# Predictions of a model fitted to DFT for known or invented materials (not simulated directly)

compound, symmetry, system, theory, VBM depth below vacuum [eV]
ZnCo2F6, P42/mnm, "(100) surface, from the bulk band edges", ML-r2SCAN+U, 7.89
Sr₂GaBSe₅(1 0 0) surface, Cmc2₁, from the bulk band edges, ML-r2SCAN+rVV10, 5.05
CuV3O9, C2/c, "(100) surface, from the bulk band edges", ML-DFT-HSE06, 9.17
Ti₂SnO₅(101̄0) surface, P3̄, from the bulk band edges, ML-DFT-HSE06, 5.43
N₂S₃O₅(1 0 0) surface, P2₁/c, from the bulk band edges, ML-DFT-HSE06, 7.94
PbNiF₆(011̄5) surface, R3̄, from the bulk band edges, ML-r2SCAN+U, 9.70
Fr₅InTe₄(1 0 3) surface, P4̄2m, from the bulk band edges, ML-r2SCAN+rVV10, 3.44
RbGaAs₂O₇(0 0 1) surface, P1̄, from the bulk band edges, ML-DFT-HSE06, 7.65
Ba₂CdAs₂(1 1 0) surface, Ibam, from the bulk band edges, ML-DFT-HSE06, 2.62
HgBe3O4, I-4m2, "(100) surface, from the bulk band edges", ML-r2SCAN+rVV10, 6.01
BaCaZnTe₃(0 1 0) surface, Cmcm, from the bulk band edges, ML-r2SCAN+rVV10, 3.48
Bi₂MgF₁₂(0 0 1) surface, P1̄, from the bulk band edges, ML-DFT-HSE06, 12.06
SiAs2Se4, P42/m, "(120) surface, from the bulk band edges", ML-r2SCAN+rVV10, 5.58
Ga2TeSe2, Cc, "(101) surface, from the bulk band edges", ML-DFT-HSE06, 5.86
BaAlAsO, Cmcm, "(010) surface, from the bulk band edges", ML-DFT-r2SCAN, 3.26
Li2S, Fm-3m, "(331) surface, from the bulk band edges", ML-DFT-HSE06, 5.73
Na2WOF6, Cm, "(10-1) surface, from the bulk band edges", ML-r2SCAN+U, 9.19
C₁₁H₁₀N₂O(2 2 1) surface, Cc, from the bulk band edges, ML-DFT-r2SCAN, 5.52
SrMg₂As₂(101̄2) surface, P3̄m1, from the bulk band edges, ML-r2SCAN+rVV10, 4.09
Mg3ZnGa8O16, P-4m2, "(112) surface, from the bulk band edges", ML-DFT-r2SCAN, 7.13
H₉C₅NO₈(0001) surface, R3̄c, from the bulk band edges, ML-DFT-HSE06, 7.41
CaSb₂O₆(1 1 0) surface, P4₂/mnm, from the bulk band edges, ML-DFT-HSE06, 8.80
Ba₂Nb₂O₇(0 1 0) surface, Cmc2₁, from the bulk band edges, ML-DFT-HSE06, 7.69
KBeB₃O₆(0 1 0) surface, Pna2₁, from the bulk band edges, ML-DFT-r2SCAN, 7.30
ZnHg₂SeS₂(213̄1) surface, R3̄, from the bulk band edges, ML-r2SCAN+rVV10, 5.84
Gd2ZnSnO6, R-3, "(11-20) surface, from the bulk band edges", ML-DFT-r2SCAN, 6.43
FeTaWO₇(101̄0) surface, P6₃mc, from the bulk band edges, ML-DFT-HSE06, 9.67
SnNb(AsO₄)₃(112̄0) surface, R3c, from the bulk band edges, ML-DFT-r2SCAN, 10.23
K4Sr(CN2)3, Im-3m, "(100) surface, from the bulk band edges", ML-DFT-r2SCAN, 2.94
Y₃MnInS₇(101̄0) surface, P6₃, from the bulk band edges, ML-DFT-r2SCAN, 5.47
Zn2GeO4, I-42m, "(101) surface, from the bulk band edges", ML-DFT-r2SCAN, 7.51
RbCeAlS₄(0 0 1) surface, P2₁/m, from the bulk band edges, ML-r2SCAN+rVV10, 3.76